compound, space group, functional, electron effective mass [m_0]
C7H2BrO2N, No. 14, ML-r2SCAN+rVV10, 4.9
rosiaite-type manganese antimonate, -, ML-r²SCAN, 0.33